Li₂SHBr (P2₁/m) by ML-DFT (r2SCAN) → hole effective mass 1.73 m_0
AlZnSbTe (R3m) by ML-DFT (r2SCAN) → hole effective mass 0.41 m_0